crystal; space group; theory; vibrational free energy F_vib at T = 100 K [meV/atom]
Sr₃HfF₁₀; Cmcm, no. 63; ML-r2SCAN meta-GGA; 43.9
trisodium trithioarsenite; P2₁3, no. 198; ML-r2SCAN+rVV10; 27.4
CdNi₄Te₅; P3m1, no. 156; ML-r2SCAN+rVV10; 17.4
Re₂O₅(CrO₄)₂; Pba2, no. 32; ML-r2SCAN+rVV10; 77.2
Zn2Ga2Se2S3; P-3m1; ML-r2SCAN+rVV10; 29.8
Ag₂SnF₆; P2₁/c, no. 14; ML-r2SCAN meta-GGA; 35.4
Mn₄V₂O₉; P-3c1, no. 165; ML-r2SCAN+U; 62.9
Cs₃HgOs₃Cl₁₇; I4/mcm, no. 140; ML-r2SCAN+rVV10; 22.8
Bi2S; P63mc; ML-r2SCAN+rVV10; 7.9
CsYSiS4; P212121; ML-r2SCAN+rVV10; 36.9
scandium oxide chloride; Pca2₁, no. 29; ML-r2SCAN+rVV10; 53.0
CaGa₂N₂; R-3m, no. 166; ML-r2SCAN meta-GGA; 59.4
LiMg2AlSe4; I-42m; ML-r2SCAN meta-GGA; 34.5
Tl2Ga9SbP10; P21/m; ML-r2SCAN+rVV10; 34.2
LiSrNb₂O₆F; Immm, no. 71; ML-r2SCAN meta-GGA; 62.2
K2Na2ZnB2Se6; P1; ML-r2SCAN+rVV10; 30.0
barium hexafluoroiridate(IV); I4/mmm, no. 139; ML-r2SCAN meta-GGA; 42.7
ordered ZnTe₀.₇₅Se₀.₂₅; I-42m, no. 121; ML-r2SCAN+rVV10; 18.3
CuIn₂WO₄; P2₁/c, no. 14; ML-r2SCAN meta-GGA; 47.1
Cu4Te3S; Pmm2; ML-r2SCAN+rVV10; 18.9
Ag₆TaNbS₈; P-4m2, no. 115; ML-r2SCAN+rVV10; 27.0
CaSbTe; P21/c; ML-r2SCAN meta-GGA; 13.7
NaSnNbO₅; P2₁/c, no. 14; ML-r2SCAN meta-GGA; 63.5
In₂RhGaO₆; R3, no. 146; ML-r2SCAN+U; 64.9
Ti₁₂In₂₄GeBi₂₂Te₁₆; P-6m2, no. 187; ML-r2SCAN+rVV10; 10.0
Sr3MoO6; R-3; ML-r2SCAN meta-GGA; 55.0
CaMn(SmO3)2; P-1; ML-r2SCAN+U; 60.5
Y₂MnSbO₆; P2₁/c, no. 14; ML-r2SCAN+U; 58.5
LaSiGeBiO₇; P1, no. 1; ML-r2SCAN+U; 69.4
FePt(BO₃)₂; P-1, no. 2; ML-r2SCAN+U; 99.9
MgMnSc₂O₆; P2₁/c, no. 14; ML-r2SCAN+U; 73.1
Lu₃Sc₂O₅F₅; C2, no. 5; ML-r2SCAN meta-GGA; 56.1